amorphous Sn16Pb17Se67 by ML-r2SCAN+rVV10 (remark: a learned potential made the glass) -> ΔE_f -0.24 eV/atom